A fitted model's guesses for materials that may not exist (not calculations).

ML-r²SCAN+rVV10 run on K3YBi2S6 in Fm-3m, cubic, at 300 K finished: monoisotopic lattice thermal conductivity = 1.76 W/(m·K)
ML-r²SCAN run on Co5Ni3 in Im-3m, cubic finished: rigidity modulus = 99 GPa
ML-r²SCAN run on a-Al2O3 with a W3Ag overlayer (remark: a learned potential made the glass; this method failed a lab check) finished: EWF = 4.06 eV
ML-r²SCAN run on Mn3CoSe4 in P-3m1 finished: formation enthalpy = -0.71 eV atom⁻¹
ML-HSE06+SOC run on In0.1875Al0.5Ga0.3125N/GaN (substrate: GaN(0001)) (remark: this method failed a lab check) finished: valence-band edge of In0.1875Al0.5Ga0.3125N above that of GaN = -0.11 eV
ML-r²SCAN+rVV10 run on bilayer NiAsSe3 (remark: this method failed a lab check) finished: work of separation W_sep = 0.311 J/m^2
ML-RPBE run on Ni10Ge4Au in Cmcm, (100) surface finished: RPBE-calculated adsorption energy E_ads for CH3 = 0.77 eV
ML-HSE run on PbZn7(O2)8 in R-3 finished: optical dielectric constant = 4.09
ML-r²SCAN run on Y6Fe3CoAs4N6 in P1, triclinic finished: predicted band gap = 0.00 eV
an ML model of the study of a defect (r²SCAN, against HSE06's band edges, with one trapped carrier's self-interaction removed) run on CaSnO3 in Pnma, orthorhombic, rhodium replacing tin (remark: further charges may be stable) finished: E_f(defect) at EF = (EV + EC)/2 for the most favorable chemical potentials = 0.46 eV
ML-r²SCAN run on non-crystalline Mg–La–Si–O (26.8 at.% Mg, 14.8 at.% La, 3.1 at.% Si and 55.3 at.% O) (remark: a learned potential made the glass) finished: energy of formation (E_form) = -3.10 eV atom⁻¹
an ML model of a dielectric-dependent hybrid+SOC run on CaZrO3/SrGeO3 (substrate: AgTa0.25Nb0.75O3(001)) (remark: this method failed a lab check) finished: conduction-band edge of SrGeO3 above that of CaZrO3 = -3.50 eV